These calculated values have been blurred a little, so none is exact

Calculations on the Al_Hf–Sc_Hf pair in monoclinic hafnia with approximate HSE06 (remark: the host may rearrange around Al_Hf–Sc_Hf(0)) yield a transition level ε(0/2-) measured down from the CBM of 4.27 eV.